Neural-network predictions for real and hypothetical materials (not first-principles results)

La6MgGe2S14 in P3 / ML-DFT-r2SCAN / in-plane electron effective mass m*ab: 1.55 m₀
CuZn(110)/diamond-structured C(111) interface / ML-r2SCAN+rVV10 (remark: this method failed a lab check) / equilibrium contact angle: 112 degrees
C8H7O9Sc in P-1 / ML-r2SCAN+rVV10 shifted to the HSE06 gap / refractive index at 589 nm: 1.73
Au₂NiAl in No. 99 / ML-DFT-r2SCAN / Pugh's ratio B/G: 4.84